Surrogate-model predictions

1. bcc Na (110)/orthorhombic Zr<sub>2</sub>Se (110) junction: ML-estimated r2SCAN+rVV10 work of separation (WoS) 0.99 J/m²
2. orthorhombic Ag<sub>2</sub>BaSnS<sub>4</sub> (001)/tetragonal CaO<sub>2</sub> (001) junction: ML-estimated r2SCAN+rVV10 work of separation (WoS) 0.33 J/m²